Calculated results with some random noise added

Within approximate HSE06 hybrid DFT, a vacancy of In next to interstitial F in bixbyite In2O3 [Ia-3] (remark: v_In–F_i(0) can rearrange into a lower defect; the host may rearrange around v_In–F_i(0); v_In–F_i(-2) can rearrange into a lower defect; the host may rearrange around v_In–F_i(-2); v_In–F_i can rearrange into a lower defect) is found to have a transition level below conduction band (0/-2) of 0.58 eV. Within approximate HSE06 hybrid DFT, the Mg–Ga complex (Mg_Hf–Ga_Hf) in HfZrO4 [Pc, #7] (ordered alloy phase) (remark: the host may rearrange around Ga_Hf–Mg_Hf(+1); the host may rearrange around Ga_Hf–Mg_Hf(0)) is found to have a transition level above valence band (+1/0) of 0.34 eV. Within approximate HSE06 hybrid DFT, N on O's site next to Ti on Zr's site in monoclinic ZrO2 [P21/c] is found to have a binding energy (positive if they attract) (N_O(-1) + Ti_Zr(-1) → N_O–Ti_Zr(-2)) of -0.29 eV. Within approximate HSE06 hybrid DFT, the P–Al complex (P_Si–Al_Si) in 4H-SiC [P6_3mc, #186] is found to have a binding energy (positive if they attract) (Fermi level at mid-gap) of 0.69 eV. Within approximate HSE06 hybrid DFT, Ga on Sn's site next to Sb on Sn's site in rutile SnO2 [P42/mnm] is found to have a binding energy (positive if they attract) (between neutral defects) of 2.8 eV. The vacancy–C complex (v_W–C_S) in 2H-WS2 [P6_3/mmc, #194] was studied in approximate HSE06 hybrid DFT, where its binding energy (positive if they attract) (Fermi level at the valence band's top) equals 1.96 eV. O on N's site next to interstitial H in beta-Si3N4 [P63/m] was studied in approximate HSE06 hybrid DFT (remark: the host may rearrange around O_N–H_i(-4); some electrons of O_N–H_i(-4) may be the host's own; O_N–H_i(-4) may not be converged; the host may rearrange around O_N(-3); some electrons of O_N(-3) may be the host's own), where its binding energy (positive if they attract) (O_N(-3) + H_i(-1) → O_N–H_i(-4)) equals -0.55 eV. The P–Mg complex (P_Si–Mg_Si) in α-quartz SiO2 [P3_221, #154] was studied in approximate HSE06 hybrid DFT (remark: the host may rearrange around Mg_Si–P_Si(+2); the host may rearrange around Mg_Si–P_Si(+1)), where its transition level above valence band (+2/+1) equals 1.36 eV. Sn_i diffusion in hexagonal La2O3 [P-3m1, #164] (q=+4) was studied in approximate HSE06 hybrid DFT, where its migration barrier (within the (0 0 1) plane) equals 1.44 eV. Sn on In's site next to a vacancy of In in InGaZnO4 [P2/m] (an ordered alloy) was studied in approximate HSE06 hybrid DFT, where its binding energy (positive if they attract) (Sn_In(+1) + v_In(-3) → Sn_In–v_In(-2)) equals 1.23 eV. Within approximate HSE06 hybrid DFT, Be on Al's site next to C on As's site in zinc-blende AlAs [F-43m] (remark: Be_Al–C_As(0) may not be converged) is found to have a binding energy (positive if they attract) (Be_Al(-1) + C_As(-1) + 2 h⁺ → Be_Al–C_As(0)) of -0.28 eV. Vacancy-assisted diffusion of substitutional B on Sc sites in bixbyite Sc2O3 [Ia-3, #206] (q=-3) was studied in approximate r2SCAN meta-GGA, where its migration barrier (in all three dimensions) equals 3.05 eV. The vacancy–Ge complex (v_N–Ge_Ga) in wurtzite GaN [P6_3mc, #186] was studied in approximate HSE06 hybrid DFT, where its binding energy (positive if they attract) (Fermi level at the valence band's top) equals -1.37 eV. Within approximate HSE06 hybrid DFT, the H–La complex (H_i–La_Al) in corundum (Al2O3) is found to have a binding energy (positive if they attract) (La_Al(+1) + H_i(+1) → La_Al–H_i(+2)) of 0.11 eV. The Si–O complex (Si_As–O_As) in zinc-blende GaAs [F-43m, #216] was studied in approximate HSE06 hybrid DFT (remark: the host may rearrange around O_As–Si_As(-2)), where its transition level above valence band (0/-2) equals 1.06 eV. Vacancy-assisted diffusion of substitutional F on O sites in zircon-type ZrSiO4 [I4_1/amd, #141] (q=+1) was studied in approximate r2SCAN meta-GGA (remark: At the highest saddle the closed shell isn't the lowest electronic state), where its migration barrier (in all three dimensions) equals 4.53 eV. The Cu–Sc complex (Cu_i–Sc_Hf) in monoclinic HfO2 [P2_1/c, #14] was studied in approximate HSE06 hybrid DFT, where its binding energy (positive if they attract) (Sc_Hf(-1) + Cu_i(+3) → Sc_Hf–Cu_i(+2)) equals 1.72 eV. The vacancy–Si complex (v_B–Si_B) in zinc-blende BN was studied in approximate HSE06 hybrid DFT, where its transition level above valence band (-1/-2) equals 2.92 eV. The vacancy–vacancy complex (v_O–v_La) in rhombohedral LaAlO3 [R-3c, #167] was studied in approximate HSE06 hybrid DFT, where its transition level above valence band (-1/-2) equals 4.51 eV. Within approximate r2SCAN meta-GGA, Hf migration by the vacancy mechanism in TiO2 [I41/amd] (anatase, on Ti's site, paired with a vacancy of Ti, charge -4) (remark: The r2SCAN search in 216 sites also met a path whose top is at only about 2.3 eV) is found to have a migration barrier (within the (1 0 -1) plane) of 2.46 eV. The vacancy–N complex (v_W–N_Se) in 2H-WSe2 [P6_3/mmc, #194] was studied in approximate HSE06 hybrid DFT, where its binding energy (positive if they attract) (N_Se(-1) + v_W(-2) → N_Se–v_W(-3)) equals -0.46 eV. K_i diffusion in α-quartz GeO2 [P3_121, #152] (q=+1) was studied in approximate r2SCAN meta-GGA, where its migration barrier (along [0 0 1]) equals 0.33 eV. Ge on C's site next to a vacancy of C in C [Fd-3m] was studied in approximate HSE06 hybrid DFT, where its transition level below conduction band (-1/-2) equals 2.47 eV. Within approximate HSE06 hybrid DFT, the P–P complex (P_Si–P_Si) in sinoite (Si2N2O) is found to have a binding energy (positive if they attract) (P_Si(-1) + P_Si(+1) → P_Si–P_Si(0)) of 1.94 eV.